Estimates for ideal, clean interfaces

| Compound | Functional | Interface separation energy [J/m2] |
|---|---|---|
| Fm-3m Cs2SnCl6(111) on Cmm2 V2MoO8(010) | ML-estimated r2SCAN+rVV10 | 0.31 |
| Bi₂O₂Se(101)/CaCN₂(011̄2) interface | ML-estimated r2SCAN+rVV10 | 0.46 |